ML estimates for materials that may not exist:

| formula | symmetry | case | functional | ionisation energy [eV] |
|---|---|---|---|---|
| Co₄BeBa₇O₁₁(100) surface | C2/m | from the bulk band edges | ML-r²SCAN | 2.45 |
| Ca₈Ge₇VO₂₄(101̄) surface | P1̄ | from the bulk band edges | ML-r²SCAN | 4.79 |
| SnMnMg₂S₄(001) surface | I4̄2m | from the bulk band edges | ML-HSE06 | 6.19 |
| SnSrF₆(011̄2) surface | R3̄ | from the bulk band edges | ML-r²SCAN+U | 10.29 |